1. Co5 Ta4 Ti1 [P4/mmm, tetragonal]: ML-r2SCAN ε_2^inter(0.75 eV) 31.9
2. Ge2 Nb1 Th1 [Pnma, orthorhombic]: ML-r²SCAN+rVV10 ε_2^inter(0.75 eV) 42.3
3. Ca2 In1 Sn1 [P2_1/m, monoclinic]: ML-r2SCAN ε_2^inter(0.75 eV) 4.52
4. Bi1 Ga1 In2 [P2_1/m, monoclinic]: ML-r²SCAN+rVV10 ε_2^inter(0.75 eV) 105
5. As1 Bi3 Nb3 Sn4 Ti1 [P-3m1, trigonal]: ML-r2SCAN ε_2^inter(0.75 eV) 37.1
6. P1 Pd3 S2 Yb6 [P2/m, monoclinic]: ML-r2SCAN ε_2^inter(0.75 eV) 27.2
7. Ca2 Ge1 Ru2 [C2/c, monoclinic]: ML-r2SCAN ε_2^inter(0.75 eV) 25.0
8. Rh3 Si2 Sr1 [Imma, orthorhombic]: ML-r2SCAN ε_2^inter(0.75 eV) 24.9
9. Th4AuBi2 [R-3m]: ML-r²SCAN+rVV10 ε_2^inter(0.75 eV) 47.5
10. Ag1 Au1 Ca9 Mn2 Rh1 [P3m1, trigonal]: ML-r2SCAN ε_2^inter(0.75 eV) 44.4
11. AgSn5Os2 [Pbam]: ML-r2SCAN ε_2^inter(0.75 eV) 27.1
12. Al5 Sc1 Zn6 [P4mm, tetragonal]: ML-r2SCAN ε_2^inter(0.75 eV) 82
13. Ga1 Ir3 Sc2 [Cmmm, orthorhombic]: ML-r2SCAN ε_2^inter(0.75 eV) 55
14. As4 P3 S1 Y8 [R-3m, rhombohedral]: ML-r²SCAN+rVV10 ε_2^inter(0.75 eV) 0.229
15. Al13 Sb7 [P-3m1, trigonal]: ML-r2SCAN ε_2^inter(0.75 eV) 60
16. Fe2 Li1 Nb1 P1 Si1 [P4/nmm, tetragonal]: ML-r2SCAN ε_2^inter(0.75 eV) 31.6